Machine-learning estimates, not calculations

β-SiC, complex of the Li interstitial and substitutional B on the C site by surrogate HSE06 => pairing energy (positive if bound) for (B$_\text{C}$-Li$_\text{i}$)$^{1+}$ from B$_\text{C}^{0}$ + Li$_\text{i}^{1+}$ 0.48 eV